{"formula": "amorphous Fe74P8Nb18", "xc": "ML-r2SCAN meta-GGA", "remark": "a learned potential made the glass", "density (d) [g/cc]": 7.73}
{"formula": "Ni(111) bonded to K-terminated cubic perovskite-type KMgF₃(001)", "xc": "ML-r2SCAN+rVV10 with HSE06 band edges", "n-SBH [eV]": 5.68}
{"formula": "rhombohedral CaRh₁₂B₆(11-20) surface", "sg": "R-3m", "xc": "ML-r2SCAN meta-GGA", "work function [eV]": 4.35}
{"formula": "Al3Pt2Zn2Ge4", "sg": "Immm", "case": "Ge and Pt on each other's sites, charge: 0", "xc": "ML-r2SCAN meta-GGA", "antisite pair formation energy (nearby sites) [eV]": 0.97}
{"formula": "SrZrO₃/BaSn₀.₂₅Ti₀.₇₅O₃ heterojunction grown on Ba₀.₅Ca₀.₅Hf₀.₂₅Sn₀.₇₅O₃(001)", "xc": "an ML model of a dielectric-dependent hybrid + SOC", "remark": "this method failed a lab check", "valence band discontinuity ΔEv (positive if higher in SrZrO₃) [eV]": -0.56}
{"formula": "monoclinic BaSrAs₂O₆", "sg": "P2₁", "xc": "ML-r2SCAN meta-GGA", "hole effective mass [mₑ]": 3.7}
{"formula": "F-43m SiC(110)/Pnma YScO₃(001)", "xc": "ML-r2SCAN+rVV10 with HSE06 band edges", "valence band discontinuity ΔEv (positive if higher in SiC) [eV]": 2.38}
{"formula": "hexagonal Al₇Zn₃Ga₂Te₁₅", "sg": "P-6m2", "xc": "ML-HSE06 hybrid DFT", "estimated Eg [eV]": 0.25}
{"formula": "monoclinic DyNO", "sg": "C2/m", "xc": "ML-r2SCAN meta-GGA", "hole effective mass [mₑ]": 1.47}
{"formula": "β-Al₁.₂₅Ga₀.₇₅O₃/β-Al₀.₇₅Ga₁.₂₅O₃ heterojunction grown on β-Al₀.₅In₀.₂₅Ga₁.₂₅O₃(001)", "xc": "an ML model of a dielectric-dependent hybrid + SOC", "remark": "this method failed a lab check", "conduction band discontinuity ΔEc (positive if higher in β-Al₀.₇₅Ga₁.₂₅O₃) [eV]": -0.47}
{"formula": "amorphous Si89Zr11 oxynitride with 23% N", "xc": "ML-r2SCAN+rVV10", "remark": "a learned potential made the glass", "Young modulus [GPa]": 101}
{"formula": "monoclinic Sr₂V₃In₃SiO₁₆(1 1 0) surface", "sg": "P2₁/c", "xc": "ML-r2SCAN meta-GGA", "surface energy [J m-2]": 0.87}
{"formula": "monoclinic BaSc₇Bi₂Au₂₃", "sg": "P2/m", "xc": "ML-r2SCAN meta-GGA", "enthalpy of formation [eV per atom]": -0.61}
{"formula": "Pd(001) bonded to fluorite-type ThO₂(111)", "xc": "ML-r2SCAN+rVV10", "remark": "this method failed a lab check", "W_sep [J m-2]": 1.37}
{"formula": "a-Ge₀.₂₇As₀.₂₈Te₀.₄₅", "xc": "ML-r2SCAN+D3", "remark": "a learned potential made the glass", "estimated E_gap (excl. tail states) [eV]": 1.02}
{"formula": "Os on CdZnTe₂(001)", "xc": "ML-r2SCAN meta-GGA", "interfacial energy σ [J m-2]": 2.11}
{"formula": "monoclinic magnesium metaphosphate(1 1 2) surface", "sg": "C2/c", "case": "from the bulk band edges", "xc": "ML-HSE06 hybrid DFT", "ionisation energy [eV]": 10.47}
{"formula": "P4/mmm PdHg(101) on P41212 TeO2(110)", "xc": "ML-r2SCAN+rVV10 with HSE06 band edges", "remark": "this method failed a lab check", "n-SBH [eV]": 2.06}
{"formula": "Y3Ag4Sn4", "sg": "C2/m", "case": "(112) surface", "xc": "an ML model of the study of adsorption in HSE06+D4 (starting from r2SCAN+rVV10's structures)", "CO adsorption energy (HSE06+D4) [eV]": -0.96}
{"formula": "ZrRu on c-BN(001)", "xc": "ML-r2SCAN meta-GGA", "interfacial energy σ [J m-2]": 3.19}
{"formula": "W2HfC2", "sg": "C2/m", "xc": "ML-r2SCAN meta-GGA", "modulus of elasticity in shear [GPa]": 152}
{"formula": "Ga(010) bonded to rock salt-type CaO(001)", "xc": "ML-r2SCAN+rVV10", "remark": "this method failed a lab check", "W_sep [J m-2]": 0.66}
{"formula": "monoclinic CrS₄", "sg": "C2/c", "xc": "ML-r2SCAN+rVV10", "bulk modulus [GPa]": 21.2}
{"formula": "V2O2(OH)3", "sg": "Cm", "xc": "ML-r2SCAN+D4", "estimated Eg [eV]": 0.51}
{"formula": "orthorhombic K₂BeSiSe₄", "sg": "Fddd", "xc": "ML-r2SCAN+rVV10", "average electron effective mass [mₑ]": 0.80}
{"formula": "amorphous Ti50W26Ga24 oxide", "xc": "ML-r2SCAN with HSE06's shift", "remark": "a learned potential made the glass; this method failed a lab check", "estimated Eg (Tauc) [eV]": 4.07}
{"formula": "NdTeO3Br", "sg": "P4/nmm", "xc": "ML-r2SCAN+rVV10", "average electron effective mass [mₑ]": 0.33}
{"formula": "Ir(001) bonded to FeSi-type CoSi(110)", "xc": "ML-r2SCAN+rVV10", "remark": "this method failed a lab check", "W_sep [J m-2]": 4.72}
{"formula": "Si₀.₁₂₅Ge₀.₈₇₅/Si₀.₄₆₈₇₅Ge₀.₅Sn₀.₀₃₁₂₅ heterojunction grown on GaAs(110)", "xc": "ML-HSE06 + SOC", "remark": "this method failed a lab check", "valence band discontinuity ΔEv (positive if higher in Si₀.₁₂₅Ge₀.₈₇₅) [eV]": 0.21}
{"formula": "monoclinic Ga₁₆TiGe₇Si₈N₃₂", "sg": "Cm", "xc": "ML-r2SCANh", "estimated Eg [eV]": 1.69}
{"formula": "CsK3HfIn2O7", "sg": "Cmmm", "case": "temperature: 300", "xc": "ML-r2SCAN meta-GGA", "average LTC at 300 K excluding isotope scattering, from r2SCAN Boltzmann transport calculations [W/(m K)]": 3.4}
{"formula": "Y3AuP", "sg": "Pm-3m", "xc": "ML-r2SCAN, quasi-harmonic to first order", "average linear CTE at 300 K (r2SCAN) [10⁻⁶/K]": 10.8}